According to ML-DFT-r2SCAN, Sr2CaPt2 (R3m) has a Drude plasma frequency of 2.5 eV.